Values estimated by a neural network for materials that may not exist (not calculations).

- Sr2Hf7O16 (R-3), (0001) surface, from the bulk band edges: ML-HSE06 VBM depth below vacuum 7.26 eV
- orthorhombic LaRb5O4 (#59), (001)-oriented surface, from the bulk band edges: ML-r2SCAN VBM depth below vacuum 1.74 eV